Values estimated by a neural network (not first-principles results):

At the ML-r2SCAN meta-GGA level, Sn3AgRh4Ca2 in P-4m2 shows a width of hyperbolic range of 0.000 eV.

At the ML-r2SCAN meta-GGA level, RhZr4Sr in C2/m shows a width of hyperbolic range of 0.000 eV.